| compound | method | remark | predicted Tauc gap [eV] |
|---|---|---|---|
| Hf44Sb19Se27S10 glass | ML-r²SCAN with HSE06's shift | a learned potential made the glass; this method failed a lab check | 2.01 |
| amorphous Hf47Al30Zr23 oxide | ML-r²SCAN with HSE06's shift | a learned potential made the glass; this method failed a lab check | 5.41 |
| 23.8La2O3–41.3ZrO2–19Al2O3–15.9Ta2O5 glass (mol%) | ML-r²SCAN with HSE06's shift | a learned potential made the glass; this method failed a lab check | 5.18 |
| W7Te68Se25 glass | ML-r²SCAN with HSE06's shift | a learned potential made the glass; this method failed a lab check | 0.65 |
| amorphous Ge77Bi23 oxide | ML-r²SCAN with HSE06's shift | a learned potential made the glass; this method failed a lab check | 4.48 |
| As5Te46Se49 glass | ML-r²SCAN with HSE06's shift | a learned potential made the glass; this method failed a lab check | 0.76 |
| amorphous Ta60As30Si10 oxide | ML-r²SCAN with HSE06's shift | a learned potential made the glass; this method failed a lab check | 4.75 |
| amorphous Co56Si26Hf18 oxide | ML-r²SCAN with HSE06's shift | a learned potential made the glass; this method failed a lab check | 4.23 |
| amorphous Si42B30Hf28 oxide | ML-r²SCAN with HSE06's shift | a learned potential made the glass; this method failed a lab check | 6.27 |
| amorphous Sb11Al70Se19 | ML-r²SCAN with HSE06's shift | a learned potential made the glass; this method failed a lab check | 1.58 |
| Ge40As12Te38Se10 glass | ML-r²SCAN with HSE06's shift | a learned potential made the glass; this method failed a lab check | 0.51 |
| 66.3SrO–14.3Nb2O5–19.4SiO2 glass (mol%) | ML-r²SCAN with HSE06's shift | a learned potential made the glass; this method failed a lab check | 4.82 |